Estimated by a model fitted to DFT

We ran ML-estimated HSE06 on the P-on-Se substitution adjacent to Be at a site normally held by W in 2H-WSe2 (P63/mmc) and found that its defect-pair binding energy for Be_W(0) + P_Se(-1) → Be_W–P_Se(-1) is 0.58 eV. When the N_Se-Fe_i complex in cubic ZnSe is calculated with estimated HSE06, the binding energy with the Fermi level at the valence band's top is 1.49 eV. When an extra Cr atom between lattice sites as a nearest neighbour of a single Se atom replacing N in bulk hexagonal BN is calculated with ML-predicted HSE06, the charge-conserving binding energy for Se_N(+1) + Cr_i(0) → Se_N–Cr_i(+1) is 0.87 eV. When a nearest-neighbor pair of Te replacing a S atom and a Be atom occupying a Zn site in zinc-blende ZnS (F-43m) is calculated with estimated HSE06, the charge-neutral pair binding energy is 0.34 eV. We ran surrogate HSE06 on F at a P site next to F in place of one P atom in zinc-blende InP and found that its binding energy in the neutral charge state is 0.98 eV. We ran ML-HSE06 on substitutional Bi on the Ge sublattice paired with interstitial O in zinc-blende SiGe (F-43m) (an ordered alloy) and found that its energy lowering upon pairing, Bi_Ge(+1) + O_i(0) → Bi_Ge–O_i(+1) is 0.03 eV. We ran surrogate HSE06 on a nearest-neighbor pair of strontium substituting for gallium and substitutional indium on the gallium sublattice in zinc-blende GaP and found that its fixed-charge binding energy (q = +1) is 0.06 eV. When the Mn-on-In substitution and substitutional Zn on the Ga site side by side in InGaZnO4 (P2/m) (an ordered alloy) is calculated with ML-predicted HSE06, the charge-conserving binding energy for Mn_In(+1) + Zn_Ga(0) → Mn_In–Zn_Ga(+1) is 0.46 eV. When W on Ga's site next to interstitial Cu in wurtzite GaN is calculated with ML-estimated HSE06, the fixed-charge binding energy for W_Ga(+2) + Cu_i(+1) → W_Ga–Cu_i(+3) is -0.54 eV. When Cl occupying one O site with Ge substituting for Y as its nearest neighbour in bixbyite Y2O3 is calculated with ML-estimated HSE06, the binding energy, neutral complex from neutral partners is 3.25 eV. When an O_As substitution paired with a chromium atom at an interstitial site in zinc-blende GaAs (F-43m) is calculated with surrogate HSE06, the binding energy evaluated at the valence band's top is -0.01 eV. When the 1NN complex of the Te-on-Si substitution with interstitial Mn in silicon is calculated with ML-HSE06, the neutral binding energy is 0.8 eV. When the Lu_Hf-O_i pair in monoclinic HfO2 (P21/c) is calculated with ML-estimated HSE06, the binding energy at E_F = the host's own trapped hole's level is 0.55 eV. We ran ML-HSE06 on Ti at a site normally held by In directly beside Re occupying one Ga site in CuAu-I ordered InGaAs2 (P-4m2) (an ordered alloy) and found that its binding energy (positive if they attract) (Re_Ga(0) + Ti_In(+1) → Re_Ga–Ti_In(+1)) is 0.09 eV. We ran ML-HSE06 on Ge at a site normally held by Si next to interstitial Fe in α-quartz SiO2 and found that its pair binding energy at total charge +2 is 0.11 eV. We ran ML-predicted HSE06 on Zr at a Sn site beside In substituting for Sn in rutile SnO2 and found that its binding energy with pair and constituents neutral is 0.36 eV. We ran ML-estimated HSE06 on the first-neighbour pair formed by Be at a site normally held by Si and Ge at a site normally held by C in 4H-SiC and found that its binding energy of the complex formed via Be_Si(0) + Ge_C(+1) + h⁺ → Be_Si–Ge_C(+2) is 2.58 eV. We ran estimated HSE06 on an As atom occupying an Al site next to a C_Al substitution in alpha-Al2O3 and found that its energy gain upon As_Al(+2) + C_Al(+1) → As_Al–C_Al(+3) is 0.34 eV. When Te substituting for O next to interstitial N in alpha-quartz GeO2 (P3121) is calculated with surrogate HSE06, the binding energy (attraction positive) for Te_O(0) + N_i(-1) → Te_O–N_i(-1) is 0.8 eV. When a complex of Hf in place of one Sr atom and substitutional Te on the O sublattice in tetragonal SrTiO3 (I4/mcm) is calculated with surrogate HSE06, the fixed-charge binding energy for Hf_Sr(+2) + Te_O(0) → Hf_Sr–Te_O(+2) is 0.37 eV. When the first-neighbour pair formed by Ti at a site normally held by Mg and one Hf atom in place of a host Mg atom in MgO (Fm-3m) is calculated with estimated HSE06, the charge-neutral pair binding energy is 0.52 eV. We ran ML-HSE06 on silicon at a zinc site next to an iron atom at an interstitial site in zincite (ZnO) and found that its energy released by the reaction Si_Zn(+2) + Fe_i(+1) → Si_Zn–Fe_i(+3) is -1.07 eV. We ran surrogate HSE06 on the Fe_Ga-Cl_i pair in β-Ga2O3 and found that its stabilization energy of the pair in Fe_Ga(0) + Cl_i(0) → Fe_Ga–Cl_i(0) is 0.41 eV. We ran surrogate HSE06 on the Mg_In-O_i complex in bixbyite In2O3 (Ia-3) and found that its binding energy (positive if they attract) (Mg_In(0) + O_i(+1) → Mg_In–O_i(+1)) is 1.58 eV.